Surrogate-model predictions

We ran ML-estimated r2SCAN+rVV10 on the CdTe(111)A/CdAs2(100) interface and found that its interfacial work of separation is 0.8 J/m².

We ran ML-estimated r2SCAN+rVV10 on Fm-3m HfN(100) on Fm-3m ZrB12(100) and found that its interfacial work of separation is 2.9 J/m².

We ran ML-estimated r2SCAN+rVV10 on Sc(0001) on a Zr-terminated SrZrO3(010) (orthorhombic perovskite type) substrate (remark: this method failed a lab check: a work of adhesion's change between two substrates) and found that its interfacial work of separation is 1.9 J/m².

When the Ta(110)/NbAs2(20-1) interface is calculated with ML-estimated r2SCAN+rVV10, the interfacial work of separation is 4.7 J/m².

We ran ML-estimated r2SCAN+rVV10 on the TaMoN(001)/KInTe2(211) interface (remark: this method failed a lab check: work of separation) and found that its interfacial work of separation is 0.8 J/m².

We ran ML-estimated r2SCAN+rVV10 on the MoN(11-20)/Ca(110) interface and found that its interfacial work of separation is 2.1 J/m².

When P4/nmm SnO(001) on R-3m CuInO2(11-20) is calculated with ML-estimated r2SCAN+rVV10, the interfacial work of separation is 0.6 J/m².

We ran ML-estimated r2SCAN+rVV10 on the TiAl(001)/TmAu(100) interface and found that its interfacial work of separation is 3.5 J/m².

When I4/mcm Mo5Ge3(110) on Pnma Sn2S3(001) is calculated with ML-estimated r2SCAN+rVV10 (remark: this method failed a lab check: work of separation), the interfacial work of separation is 1.9 J/m².

When the PdSb2(100)/CdZnTe2(100) [zincblende (110)] interface is calculated with ML-estimated r2SCAN+rVV10 (remark: this method failed a lab check: work of separation), the interfacial work of separation is 0.6 J/m².

When the Nb4O5(100)/RbHoS2(11-20) interface is calculated with ML-estimated r2SCAN+rVV10 (remark: this method failed a lab check: work of separation), the interfacial work of separation is 1.6 J/m².

When the Zn(0001)/PtTe2(0001) interface is calculated with ML-estimated r2SCAN+rVV10, the interfacial work of separation is 0.6 J/m².

We ran ML-estimated r2SCAN+rVV10 on In(101) on a BiOCl(001) (matlockite type) substrate (remark: this method failed a lab check: a work of adhesion's change between two substrates) and found that its interfacial work of separation is 0.4 J/m².

When the Fe3Si(111)/Pt6Si5(001) interface is calculated with ML-estimated r2SCAN+rVV10, the interfacial work of separation is 3.9 J/m².

When Cmcm Nb2B3(010) on I-42m Cu2CdSnTe4(101) is calculated with ML-estimated r2SCAN+rVV10 (remark: this method failed a lab check: work of separation), the interfacial work of separation is 2.8 J/m².

When the HoTe(100)/InOF(011) interface is calculated with ML-estimated r2SCAN+rVV10 (remark: this method failed a lab check: work of separation), the interfacial work of separation is 1.8 J/m².

When the Sc2C(10-10)/NdTe(100) interface is calculated with ML-estimated r2SCAN+rVV10, the interfacial work of separation is 1.3 J/m².

We ran ML-estimated r2SCAN+rVV10 on the Hf5Si3(0001)/BaSi2O5(100) interface (remark: this method failed a lab check: work of separation) and found that its interfacial work of separation is 1.3 J/m².

We ran ML-estimated r2SCAN+rVV10 on the NiAl(110)/ZrGeTe4(010) interface (remark: this method failed a lab check: work of separation) and found that its interfacial work of separation is 0.6 J/m².

We ran ML-estimated r2SCAN+rVV10 on the RbTmS2(0001)/KI(110) interface and found that its interfacial work of separation is 0.3 J/m².

We ran ML-estimated r2SCAN+rVV10 on the HfMo2(111)/ScPtSb(110) interface (remark: this method failed a lab check: work of separation) and found that its interfacial work of separation is 3.1 J/m².

We ran ML-estimated r2SCAN+rVV10 on the CrSb(0001)/Nb3Te(111) interface and found that its interfacial work of separation is 2.9 J/m².

We ran ML-estimated r2SCAN+rVV10 on the VNi3(101)/GaS(0001) interface (remark: this method failed a lab check: work of separation) and found that its interfacial work of separation is 1.6 J/m².

We ran ML-estimated r2SCAN+rVV10 on the CuGaTe2(110)/AgInSe2(110) interface and found that its interfacial work of separation is 0.9 J/m².

When the Rh(111)/SrTiO3(100) interface is calculated with ML-estimated r2SCAN+rVV10 (remark: this method failed a lab check: work of separation), the interfacial work of separation is 1.7 J/m².

When the Ag2O(100)/Nd2O3(0001) interface is calculated with ML-estimated r2SCAN+rVV10, the interfacial work of separation is 1.3 J/m².

When Pm-3m KMgF3(100) on P4/nmm BiOCl(001) is calculated with ML-estimated r2SCAN+rVV10, the interfacial work of separation is 0.4 J/m².

When C2/m TaTe2(20-1) on Pm-3m NbRh3(111) is calculated with ML-estimated r2SCAN+rVV10, the interfacial work of separation is 1.8 J/m².

When the MgO(100)/SrN6(001) interface is calculated with ML-estimated r2SCAN+rVV10, the interfacial work of separation is 0.5 J/m².

We ran ML-estimated r2SCAN+rVV10 on the NiSi2(111)/TmIn3(110) interface and found that its interfacial work of separation is 1.8 J/m².

When Pm-3m Pd3Sn(100) on Pa-3 MgSe2(100) is calculated with ML-estimated r2SCAN+rVV10 (remark: this method failed a lab check: work of separation), the interfacial work of separation is 1.7 J/m².

We ran ML-estimated r2SCAN+rVV10 on the Pt(111)/CaZn2As2(0001) interface (remark: this method failed a lab check: work of separation) and found that its interfacial work of separation is 2.2 J/m².